Neural-network predictions for known or invented materials (not simulated directly)

* aluminum trichloride (P2₁/m): ML-r²SCAN+rVV10 (remark: without LO-TO splitting) top zone-centre optical mode 507 cm^-1
* Nb₉PaSc₁₀CaSiO₄₃ (P2₁/c): ML-r²SCAN electronic dielectric permittivity ε_el (r2SCAN meta-GGA) 4.99
* MoRu₃Te₂Se₄S₂ (P3m1): ML-r²SCAN+rVV10 bulk elastic modulus 52 GPa
* ZrGa2 on ZnO(0001): ML-r²SCAN with HSE06 band edges (remark: this method failed a lab check) Schottky barrier Φ_n -0.97 eV
* VCuO₃ (P2₁/c), Vac_Cu⁰, Cu-rich regime: ML-r²SCAN E_f 0.19 eV
* Pt₆AgGa₂Sc₉Sr₂ (I4mm): ML-r²SCAN Drude plasma energy ħΩ_p 2.92 eV
* MnV4O5 (P63/mmc), (10-10) surface: ML-r²SCAN r²SCAN adsorption energy of OH -1.60 eV
* Ga₃OH₅ (P1̄): ML-HSE estimated band gap 3.21 eV
* Cu2MgAl3PS5 (P-1): ML-r²SCAN formation energy per atom -0.98 eV per atom
* ZnSc₂Nd₄Se₁₀ (P4₂22), (111) slab: ML-r²SCAN specific surface energy 0.61 J m-2
* GeTi2O6 (C2/c), (11-1) surface: ML-r²SCAN+rVV10 ionization potential (IP) 8.19 eV
* Sn (I41/amd), dilute La solute: ML-r²SCAN enthalpy of dissolution of the solute from its elemental form -1.61 eV
* mercuric tungstate (Cmcm): ML-r²SCAN (remark: without LO-TO splitting) top zone-centre optical mode 958 cm^-1
* C₂₀H₃₂O₂Si₄ (P1̄): ML-r²SCAN and r²SCAN+rVV10 static ε_r 3.62
* trifluoroarsine (R3m): ML-r²SCAN+rVV10 shear modulus 5.5 GPa
* amorphous LuAlO3 on Si: ML-r²SCAN with hybrid band edges (remark: a learned potential made the glass; this method failed a lab check) conduction band offset of LuAlO₃ with respect to Si 1.73 eV